# Neural-network predictions for real and hypothetical materials (not simulated directly)

Crystal & Symmetry & Method & Vibrational contribution to the free energy at 600 K [meV per atom] \\
\hline
rhombohedral Fe$_2$(PO$_4$)$_3$ & #167 & ML-r²SCAN+U & -33 \\
CaGeSe3 & Cmce & ML-r²SCAN+rVV10 & -184 \\
orthorhombic NH₄LiHgF₄ & Pna2₁, #33 & ML-r2SCAN meta-GGA & 38 \\
orthorhombic scandium oxychloride & #59 & ML-r²SCAN+rVV10 & -77 \\
rhombohedral Ba$_2$Zn(AlO$_3$)$_2$ & #166 & ML-r2SCAN meta-GGA & -66 \\
orthorhombic Hf$_2$ZrSe$_3$S$_3$ & #31 & ML-r²SCAN+rVV10 & -152 \\
hexagonal Hf$_3$AlGa$_4$FeRu$_3$ & #189 & ML-r2SCAN meta-GGA & -151 \\
monoclinic BaAlP$_7$O$_{20}$ & #15 & ML-r2SCAN meta-GGA & 9 \\
tetragonal barium antimonide (Ba$_2$Sb) & #139 & ML-r2SCAN meta-GGA & -287 \\
trigonal LiGaSi$_5$As$_6$ & #157 & ML-r²SCAN+rVV10 & -117 \\
orthorhombic distrontium germanide & #62 & ML-r2SCAN meta-GGA & -230 \\
Y2AlInIr2O10 & Pbam & ML-r²SCAN+U & -39 \\
In3AsS2 & Pmn21 & ML-r²SCAN+rVV10 & -196 \\
Na2ZnFeF7 & Imma & ML-r²SCAN+U & -102 \\
orthorhombic AlBF$_4$ & #62 & ML-r2SCAN meta-GGA & -54 \\
Pd2HfSe2 & P-3m1 & ML-r2SCAN meta-GGA & -209 \\